Neural-network predictions for real and hypothetical materials (not simulated directly)

compound	method	electron injection barrier [eV]
Ta(110) on Bi2O3(010) (bismite structure)	ML-r2SCAN+rVV10 with HSE06 band edges	1.06